ML estimates for possibly hypothetical materials.

Calculations on In11TiMo12O48 (P1) with ML-r²SCAN+U (remark: without LO-TO splitting) yield a maximum zone-center phonon frequency (no LO-TO splitting) of 844 cm^-1.

With ML-hybrid DFT (HSE06), we obtain for ScAsO4 (I41/amd) (remark: without LO-TO splitting) a maximum zone-center phonon frequency (no LO-TO splitting) of 929 cm^-1.